Machine-learning estimates, not calculations

| crystal | space group | system | functional | result |
|---|---|---|---|---|
| theta-alumina | - | iron-lanthanum pair (Fe_Al–La_Al) | ML-predicted HSE06 | binding energy E_b (positive if bound) for Fe_Al^{-1} + La_Al^{0} → (Fe_Al–La_Al)^{-1} 0.24 eV |
| ferroelectric orthorhombic hafnium oxide | - | hydrogen-hafnium pair (H_i–Hf_i) | ML-HSE06 | binding energy E_b (positive if bound) for H_i^{+1} + Hf_i^{+4} → (H_i–Hf_i)^{+5} -0.47 eV |
| 4H-silicon carbide | #186 | iodine-oxygen pair (I_Si–O_i) | ML-estimated HSE06 | binding energy E_b (positive if bound) for I_Si^{+1} + O_i^{0} → (I_Si–O_i)^{+1} 1.65 eV |
| w-aluminum nitride | - | sodium-chlorine pair (Na_Al–Cl_i) | surrogate HSE06 | binding energy E_b (positive if bound) for Fermi energy at the conduction band edge -0.22 eV |
| silicon-I | - | iron-hydrogen pair (Fe_i–H_i) | ML-estimated HSE06 | binding energy E_b (positive if bound) for Fermi energy at the conduction band edge 1.11 eV |
| monoclinic zirconia | - | barium-iron pair (Ba_Zr–Fe_i) | ML-estimated HSE06 | binding energy E_b (positive if bound) for Ba_Zr^{-2} + Fe_i^{+1} → (Ba_Zr–Fe_i)^{-1} 0.76 eV |